Estimates for ideal, clean interfaces

{"formula": "hexagonal YCo5(0001)/cubic ScPd3(111) junction", "xc": "estimated r2SCAN+rVV10", "work of separation [J/m²]": 3.81}
{"formula": "cubic Rb2O(111)/trigonal SrMg2Sb2(0001) junction", "xc": "estimated r2SCAN+rVV10", "work of separation [J/m²]": 1.27}
{"formula": "monoclinic BaBiO3(010)/rhombohedral CsGeI3(11-20) junction", "xc": "estimated r2SCAN+rVV10", "work of separation [J/m²]": 0.76}
{"formula": "I41/amd MoB(001) on P63/mmc Ti3SiC2(0001)", "xc": "estimated r2SCAN+rVV10", "work of separation [J/m²]": 5.24}
{"formula": "hexagonal NbN(10-12)/cubic FeCo(110) junction", "xc": "estimated r2SCAN+rVV10", "work of separation [J/m²]": 3.82}
{"formula": "rhombohedral KPrS2(10-14)/cubic SrF2(110) junction", "xc": "estimated r2SCAN+rVV10", "work of separation [J/m²]": 0.71}
{"formula": "monoclinic BaTi2O5(10-1)/cubic KMgH3(110) junction", "xc": "estimated r2SCAN+rVV10", "work of separation [J/m²]": 1.24}
{"formula": "P21/c Pt5Se4(001) on P63/mmc GaS(0001)", "xc": "estimated r2SCAN+rVV10", "remark": "this method failed a lab check: work of separation", "work of separation [J/m²]": 0.34}
{"formula": "cubic Ac(111)/cubic InP(110) junction", "xc": "estimated r2SCAN+rVV10", "remark": "this method failed a lab check: work of separation", "work of separation [J/m²]": 1.74}
{"formula": "interface between Pb(111) and La2O3(0001) (A-type sesquioxide type)", "xc": "estimated r2SCAN+rVV10", "remark": "this method failed a lab check: a work of adhesion's change between two substrates", "work of separation [J/m²]": 0.42}
{"formula": "Ama2 Sr2GeSe4(100) on I-42d AgGaTe2(110)", "xc": "estimated r2SCAN+rVV10", "work of separation [J/m²]": 0.42}
{"formula": "Fm-3m ScN(100) on P42/mnm ZnSb2O6(100)", "xc": "estimated r2SCAN+rVV10", "work of separation [J/m²]": 1.37}